Surrogate-model predictions

crystal & symmetry & system & theory & result \\
\hline
zinc-blende GaAs & - & nearest-neighbor pair of the gallium vacancy and a cadmium atom occupying a gallium site & ML-predicted HSE06 & fixed-charge binding energy for Cd_Ga(-1) + v_Ga(0) + h⁺ → Cd_Ga–v_Ga(0) 0.84 eV \\
anatase TiO2 & I41/amd & nitrogen replacing an oxygen atom next to interstitial fluorine & ML-HSE06 & binding energy of the neutral pair 1.51 eV \\